Within ML-r2SCAN, a VPd2/β-Ga2O3(100) stack is found to have a specific interface energy γi of 1.16 J m-2.